## Al2TeSCl2 in Cm, interstitial Li, in the growth that favours it most
ML-r²SCAN+rVV10 with HSE06 band edges results
remark: further charges may be stable
defect formation energy at mid-gap: 0.37 eV

## Zn$_4$O$_9$As$_2$ in P2$_1$/c, S replacing O, in the growth limit that most favours this defect
ML-r²SCAN with HSE06 band edges results
remark: further charges may be stable
defect formation energy at mid-gap: 1.91 eV

## Sn$_3$LaKSe$_5$ in R3m, Cu replacing La
an ML model of the study of a defect (r²SCAN, against HSE06's band edges, with one trapped carrier's self-interaction removed) results
remark: further charges may be stable
formation energy of the defect with the Fermi level at mid-gap, under growth conditions that favour it: 0.27 eV

## WBi$_6$O$_{12}$ in R$\bar{3}$, Zr replacing Bi, in the growth limit that most favours this defect
ML-r²SCAN+rVV10 with HSE06 band edges results
remark: further charges may be stable
defect formation energy at mid-gap: 0.63 eV

## Mo$_{12}$TmErSe$_{16}$ in Pnma, F replacing Se, in the growth limit that most favours this defect
ML-r²SCAN+rVV10 with HSE06 band edges results
remark: further charges may be stable
defect formation energy at mid-gap: 1.33 eV

## H$_{25}$C$_{30}$SN$_{11}$O$_5$ in P$\bar{1}$, S-on-C antisite defect, in the growth limit that most favours this defect
ML-r²SCAN with HSE06 band edges results
remark: further charges may be stable
defect formation energy at mid-gap: 0.68 eV

## BeCd$_4$Se$_5$ in I$\bar{4}$, N replacing Se, in the growth limit that most favours this defect
ML-r²SCAN+rVV10 with HSE06 band edges results
remark: further charges may be stable
defect formation energy at mid-gap: 2.90 eV

## SnCdAg$_2$S$_4$ in I$\bar{4}$2m, Cd-on-Ag antisite defect, in the growth limit that most favours this defect
ML-r²SCAN with HSE06 band edges results
remark: further charges may be stable
defect formation energy at mid-gap: 0.11 eV

## AlMgIO$_6$ in P4$_2$nm, Te replacing I
an ML model of the study of a defect (r²SCAN+rVV10, against HSE06's band edges) results
remark: further charges may be stable
formation energy of the defect with the Fermi level at mid-gap, under growth conditions that favour it: 0.07 eV

## YSb$_3$O$_9$ in Cmcm, C replacing Sb, in the growth limit that most favours this defect
ML-r²SCAN with HSE06 band edges results
remark: further charges may be stable
defect formation energy at mid-gap: 3.78 eV

## Nb$_2$Cs$_5$S$_4$Cl$_9$ in Immm, Al at an interstitial site, in the growth limit that most favours this defect
ML-r²SCAN+rVV10 with HSE06 band edges results
remark: further charges may be stable
defect formation energy at mid-gap: 3.22 eV

## yttrium disilicate (Y$_2$Si$_2$O$_7$) in P2$_1$/c, Br at an interstitial site
an ML model of the study of a defect (r²SCAN, against HSE06's band edges) results
remark: further charges may be stable
formation energy of the defect with the Fermi level at mid-gap, under growth conditions that favour it: 3.50 eV